Q: What does ML-r2SCAN+rVV10 give for triclinic Nb3Se8Br4 in #2?
A: The CBM effective mass is 2.2 m₀.

Q: What does ML-DFT-r2SCAN give for the interface between BaSi6 and AlAs (110)?
A: The areal energy density of the interface is -0.1 J/m2.